1. triclinic Nd2MoB2O9 (P-1): ML-r2SCAN shifted to the HSE06 gap energy at which direct absorption first reaches 1 per micrometre 4.85 eV